# Machine-learning estimates for materials that may not exist (not simulated directly)

compound	space group	theory	birefringence in the long-wavelength limit
Ag3SbP2S6	Cm, #8	ML-r2SCAN shifted to the HSE06 gap	0.23